Task: estimate the ML-hybrid DFT (HSE06) result for Fr$_{2}$TiF$_{5}$ in Pmmm.
Answer: high-frequency dielectric constant 2.31

Q: What does ML-DFT (r2SCAN) give for Hf$_{2}$ZrTa$_{2}$Mn$_{4}$B in I4/m?
A: The heat of formation is -0.15 eV/atom.

Task: estimate the ML-DFT (r2SCAN) result for TlNdMo$_{2}$O$_{8}$ in Pbcn.
Answer: heat of formation -2.42 eV/atom

Task: estimate the ML-r²SCAN+rVV10 with HSE06 band edges result for monolayer GaTe contacted by NbN (100) (remark: this method failed a lab check).
Answer: E$_{c}$ − E$_{F}$ at the interface 0.28 eV

Task: estimate the ML-r²SCAN+rVV10 result for a SiC (110) [F-43m]/trigonal HfS$_{2}$ (0001) stack (remark: this method failed a lab check).
Answer: work of interfacial separation 0.34 J/m2

Task: estimate the ML model of the study of adsorption in HSE06 (starting from r²SCAN's structures) result for the Ac$_{2}$ScInO$_{6}$ (001) surface in P2$_{1}$/c.
Answer: hybrid-DFT (HSE06) adsorption energy for *H 0.12 eV

Q: What does ML-DFT (r2SCAN) give for Ba6N3ClBr2 in P-3m1?
A: The CBM effective mass is 0.62 mₑ.

Task: estimate the ML-DFT (r2SCAN) result for Eu(HF$_{2}$)$_{2}$ in Fddd.
Answer: shear modulus 18.5 GPa

Task: estimate the ML-DFT (r2SCAN) result for Ca$_{2}$PdIn$_{2}$ in Immm.
Answer: ħω_p 4.43 eV

Task: estimate the ML-r²SCAN with HSE06 band edges result for the Mo$_{3}$Ga/AlGaN$_{2}$ (000-1) contact (remark: this method failed a lab check).
Answer: E$_{c}$ − E$_{F}$ at the interface 1.92 eV

Q: What does ML-r²SCAN+rVV10 give for RhSnS$_{3}$ in P2$_{1}$/m?
A: The heat of formation is -0.49 eV/atom.

Q: What does ML-DFT (r2SCAN) give for the Gd$_{3}$HfGa$_{4}$Pd$_{4}$ (100) surface in P2$_{1}$3?
A: The surface energy per unit area is 1.38 J/m2.